Approximate values from a learned model for materials that may not exist (not calculations)

We ran ML-DD-RSH-CAM on carbon at the arsenic position in ordered BeSiAs1.5P0.5 (#5) (remark: further charges may be stable) and found that its (1−/0) thermodynamic transition level above the valence band edge is 0.04 eV.
When CrScGe (#38) is calculated with ML-r²SCAN, the formation energy from the elements is -0.52 eV/atom.
We ran ML-r²SCAN on a-SiO2/a-HfO2 (oxide layer: 75% Zr + 25% Te) (remark: a learned potential made the glass; this method failed a lab check; the HfO2 is largely crystalline) and found that its Vth change is -0.308 V.
We ran ML-r²SCAN+rVV10 on TeBrCl (#14) and found that its conduction-band effective mass is 0.98 m_0.
When ScPd2Ga on ZnO(10-10) is calculated with ML-r²SCAN, the specific interface energy γ_i is -1.85 J/m2.
When C14H10HgN6O2 (#15) is calculated with ML-r²SCAN+rVV10, the effective mass of holes is 5.4 m_0.
We ran an ML model of a dielectric-dependent hybrid+SOC on SrZr0.75Sn0.25O3/KNbO3 on SrHf0.75Ti0.25O3(001) (remark: this method failed a lab check) and found that its VBM of SrZr0.75Sn0.25O3 relative to KNbO3 is -0.71 eV.
We ran ML-r²SCAN on a neutral Br vacancy in TlReOBr4 (C2/m) (Br-rich) and found that its formation energy is 1.30 eV.
When a silicon vacancy in Ga2HgSiAs4 (#121) is calculated with ML-r²SCAN with HSE06 band edges (remark: further charges may be stable), the (1−/0) thermodynamic transition level above the valence band edge is 0.82 eV.
We ran ML-r²SCAN on Zn8MnAl15O32 (C2/m) and found that its formation energy from the elements is -2.84 eV/atom.
We ran ML-r²SCAN with hybrid band edges on a Si0.6Sr0.4O0.97N0.42/InAlAs2 stack (remark: a learned potential made the glass; this method failed a lab check) and found that its CBM of Si0.6Sr0.4O0.97N0.42 relative to InAlAs2 is 2.10 eV.
When Ag5PoO4 (#12) is calculated with ML-r²SCAN, the formation energy from the elements is -0.33 eV/atom.